Estimates, from a fitted model

# ML-estimated work function [eV]
La0.42Sr0.58B6: 2.59
Sr3SnTe: 2.76
Rb4CeTe2S2: 2.88
TlAs (space group Pm-3m): 4.40
Ca0.97S0.03: 2.88
Li2ZrBr6: 5.21
Y2SnGe2: 3.91
ZrS0.2Se1.8: 5.31
CrCuSeF (space group P4/nmm): 4.96
Zn6Ti: 4.41
Ce0.75Pr0.25B5.87: 2.48
Sn0.75Ge0.26Te (space group R3m): 4.63
La0.52Ba0.48Au6: 4.37
bismuth selenochloride (BiSeCl): 5.16
C5Br4Cl3: 4.99
Si0.92Ge0.08S2: 5.62
ErTeCl: 4.81
LaAl4: 3.82
HfB6: 5.06
Na2MgGe: 2.80
La0.38Ca0.62B6: 2.68
Gd3Nb3N5: 2.89
Co0.85Fe0.15 (space group P63/mmc): 4.82
Ru0.92Ir0.08: 5.15